Estimated by a model fitted to DFT

According to ML-HSE06, La on Hf's site next to S on O's site in ferroelectric orthorhombic HfO2 (remark: shallow levels aren't counted) has a transition level above valence band (+5/+3) of 1.14 eV. According to surrogate HSE06, Cl on C's site next to F on C's site in 4H-SiC (remark: shallow levels aren't counted) has a E(0/-1) − E_VBM of 2.91 eV.